Output of a DFT surrogate for materials that may not exist (not simulated directly):

Within ML-r²SCAN, AlFeY$_4$ in C2/m is found to have an unscreened plasma frequency of 1.95 eV.